1. RbSbTe2 (R-3m): ML-r2SCAN+rVV10 predicted Eg 1.02 eV
2. CsMnCdBi2 (P42/mmc): ML-r²SCAN predicted Eg 0.00 eV
3. Sc₂GaTe (R3̄m, No. 166): ML-r²SCAN predicted Eg 0.00 eV
4. CsBaBiBr₂Cl₄ (P1̄, No. 2): ML-r2SCAN+rVV10 predicted Eg 3.82 eV
5. Ag₁₁Se (C2/m, No. 12): ML-r²SCAN predicted Eg 0.00 eV
6. MgF2 (Aea2): ML-r2SCAN+U predicted Eg 7.25 eV
7. Sm₃Pd₈Sn₄ (Fm3̄m, No. 225): ML-r²SCAN (remark: 4f levels left out) predicted Eg 0.00 eV
8. MgZrN2 (P3m1): ML-r²SCAN predicted Eg 2.47 eV
9. Ba₇CaSn₁₂Pd₁₆Pt₄ (Cmmm, No. 65): ML-r²SCAN predicted Eg 0.00 eV
10. Sr₄Li₃Y₄AgO₈ (P4̄3m, No. 215): ML-r²SCAN predicted Eg 0.00 eV
11. MgIn₂Si₂ (Cmc2₁, No. 36): ML-r2SCAN+rVV10 predicted Eg 0.00 eV
12. ZrRu₂Se₆ (C2/m, No. 12): ML-r2SCAN+rVV10 predicted Eg 0.00 eV
13. BiGe₄Te₅ (R3̄m, No. 166): ML-r²SCAN predicted Eg 0.00 eV
14. Ni6GaAl5 (Cmmm): ML-r²SCAN predicted Eg 0.00 eV
15. RbBaInP₂ (C2/m, No. 12): ML-r2SCAN+rVV10 predicted Eg 1.09 eV
16. YZnGe3 (I4mm): ML-r²SCAN predicted Eg 0.00 eV